Estimates, from a fitted model

# ML-estimated total thermal conductivity [W/(m K)]; ML-estimated θ_D [K]; ML-estimated volume per atom V₀ [Å³/atom]; ML-estimated bulk modulus [GPa]; ML-estimated rigidity [GPa]
Na3Pr3Ta2O11 1.41, 377, 14.15, 99, 49.9
Ca4ErTl3O10 1.74, 350, 14.01, 123, 49.8
Ni12In2As7 6.6, 320, 13.68, 147, 53
Zr1.12Ir0.784Ru0.196Sb0.9 5.3, 267, 20.0, 154, 65
Ca2.99Al2Fe0.01Si3H0.28O12 6.1, 817, 10.33, 165, 107
CsSb5S8 0.85, 189, 26.7, 23.7, 13.6
CaYb2S4 2.13, 277, 23.1, 70, 31.3
AgAsO2 1.17, 228, 14.91, 40.2, 17.1
Cu12Ga4S13 1.74, 298, 17.46, 78, 28.1
Zr0.69Ti0.31CoSb 12.2, 394, 18.07, 133, 79
CsSrGaP2 1.52, 222, 29.6, 30.4, 17.1
Tm3GaO6 4.35, 420, 12.96, 162, 73
Sr3NiRuO6 2.18, 368, 13.42, 126, 55
Te0.98W0.02O2 2.15, 239, 14.75, 49.4, 21.2
NaCrMo2O8 2.07, 370, 13.99, 50, 29.1
Ia-3d Ca2.88Fe0.09Mn0.03Al1.99Ho0.01Si3O12 6.8, 810, 10.41, 168, 107
Gd7Cl10 1.56, 214, 27.0, 35.4, 17.9
Sr4As2Li0.1O0.9 1.20, 271, 27.1, 51, 31.8
Sc3Ni3P4 9.3, 482, 13.95, 146, 83
BaGa2SnS6 0.91, 251, 24.4, 38.1, 19.9
Si3As4 9.1, 322, 22.0, 52, 32.0
MoC0.06B1.91 61, 772, 8.60, 294, 192
EuSnO3 4.89, 454, 13.30, 167, 82
TaCoP 9.1, 424, 12.64, 233, 125